These calculated values have been blurred a little, so none is exact

We ran approximate HSE06 on Mg on Zr's site next to Mg on Zr's site in monoclinic ZrO2 in P21/c (remark: the host may rearrange around Mg_Zr–Mg_Zr(0)) and found that its binding energy of the complex (neutral pair from neutral constituents, energy cost of separating the pair) is 1.25 eV.